All values below are estimates from a machine-learned model of what the named method would give, not calculations or measurements. Some random noise has been added.

The short answer is that the ML-HSE06 complex binding energy (sum of the two neutral formation energies minus that of the neutral pair) for Sb substituting for O as a nearest neighbour of the V_O defect in α-Al2O3 is 4.74 eV.
With ML-HSE06, the pair binding strength (energy by which the neutral pair lies below its separate neutral constituents) for the nearest-neighbour configuration of an interstitial H atom and one Cl atom in an interstitial position in anatase TiO2 is 3.3 eV.
In the case of cubic BN containing a single Sb atom replacing N and the V_N defect as nearest neighbours, the neutral-pair binding energy (positive when the pair is more stable than its separate neutral parts) from ML-HSE06 is about 2.5 eV.
Our ML-HSE06 estimate of the stepwise interstitial binding energy for the Hf_i defect added to the dopant-decorated vacancy Sn3V in Si (remark: all defects neutral) is 2.12 eV.
Our ML-r2SCAN estimate of the segregation energy (minimum dopant energy over interface sites minus its energy within the semiconductor) for Al on the Ge sublattice at the interface between Ti5Si3 and Ge(001) (remark: an idealized interface) is about -0.5 eV.
The ML-r2SCAN value of the dopant segregation energy (best interface site relative to the semiconductor interior, negative if the interface is preferred) for a single vanadium interstitial at the buried interface of Ir-covered Si(001) (remark: an idealized interface) is -2.0 eV.
Property: neutral complex binding energy; system: the Si monovacancy next to the Ca-on-Si substitution in SiGe; ML-HSE06 value: 3.2 eV.
